Estimates, from a fitted model

# ML-estimated elastic stiffness constant C12 [GPa]; ML-estimated Debye temperature [K]; ML-estimated volume per atom [Å³]; ML-estimated bulk modulus [GPa]; ML-estimated Young modulus [GPa]
TbSc | 33 219 28.3 46.6 65
Nd<sub>0.2</sub>Gd<sub>0.8</sub>Ir<sub>2</sub> | 140 239 18.04 187 201
NaLiNO<sub>4</sub> | 24 388 11.34 29.6 42.8
GeO (space group P6<sub>3</sub>/mmc, No. 194) | 37 357 15.36 32.9 69
Ti<sub>0.02</sub>Lu<sub>0.98</sub> | 33 180 29.3 47.7 69
Cs<sub>0.8</sub>Yb<sub>0.2</sub> | 3.0 50.0 91.7 2.87 3.21
CdPb<sub>3</sub>O<sub>4</sub> | 34 186 18.40 37.5 52
GdO<sub>2</sub> (space group Fm-3m, No. 225) | 110 406 12.98 171 173
CsBaF<sub>3</sub> | 23 220 23.5 36.6 42.0
Mn<sub>0.94</sub>Pd<sub>0.06</sub> | 66 414 12.93 119 178